GaAs/In<sub>0.4375</sub>Al<sub>0.5625</sub>As<sub>0.375</sub>P<sub>0.625</sub> heterojunction, pseudomorphic on GaAs(110) | ML-HSE06 + SOC (remark: this method failed a lab check) | conduction band offset ΔE<sub>c</sub> (positive if lower in GaAs) 0.10 eV
AlGaAs (Al fraction 0.8125)/Al<sub>0.6875</sub>Ga<sub>0.3125</sub>As<sub>0.9375</sub>P<sub>0.0625</sub> heterojunction, pseudomorphic on InP(110) | ML-HSE06 + SOC (remark: this method failed a lab check) | conduction band offset ΔE<sub>c</sub> (positive if lower in Al<sub>0.8125</sub>Ga<sub>0.1875</sub>As) -0.04 eV
Si0.84375Ge0.125Sn0.03125/Si0.84375Ge0.15625 on Si0.28125Ge0.71875(001) | ML-HSE06 + SOC (remark: this method failed a lab check) | conduction band offset ΔE<sub>c</sub> (positive if lower in Si<sub>0.84375</sub>Ge<sub>0.125</sub>Sn<sub>0.03125</sub>) -0.05 eV
InGaP (In fraction 0.6875)/GaAsP (P fraction 0.5) heterojunction, pseudomorphic on GaAs<sub>0.125</sub>P<sub>0.875</sub>(001) | ML-HSE06 + SOC (remark: this method failed a lab check) | conduction band offset ΔE<sub>c</sub> (positive if lower in In<sub>0.6875</sub>Ga<sub>0.3125</sub>P) 0.32 eV